Estimated by a model fitted to DFT

| Formula | Case | Method | Remark | Result |
|---|---|---|---|---|
| rock-salt MgO | In on Mg's site next to In on Mg's site | ML-predicted HSE06 | shallow levels aren't counted | +1/0 charge-state transition energy above the VBM 5.89 eV |
| hexagonal GaN | As on N's site next to F on N's site | ML-estimated HSE06 | shallow levels aren't counted | +2/0 level, VBM-referenced 2.37 eV |